Estimates, from a fitted model

For each compound: ML-estimated thermal conductivity [W/(cm K)]; ML-estimated thermal expansion coefficient [10⁻⁶/K]; ML-estimated Debye temperature [K]
BiAsSe3 = 0.0062, 17.1, 179
TmPtSb (No. 216) = 0.0298, 9.8, 258
KMnF5 = 0.0166, 25.6, 271
W0.2Nb0.8O2 = 0.0231, 5.6, 503
Ca3AlSb3 = 0.0152, 14.6, 253
KPr(WO4)2 = 0.0254, 10.9, 313
K2GeSe3 (No. 2) = 0.0092, 28.0, 165
ZrRhBi = 0.092, 8.6, 276
Li2SrMg(AsO4)2 (No. 147) = 0.0277, 13.0, 475
AlSiAs3 = 0.0456, 8.2, 339
CrAuTe3.75V0.25 = 0.0100, 14.5, 177
RbAlZnF6 = 0.0225, 15.4, 377
Ca0.87Sr0.13F2 = 0.0471, 19.9, 477
Sr2ScTaS6 = 0.0123, 12.4, 297
ZrTe1.25Se0.75 = 0.0303, 13.9, 196
Na3Pr3GeTe3O14 = 0.0104, 16.2, 321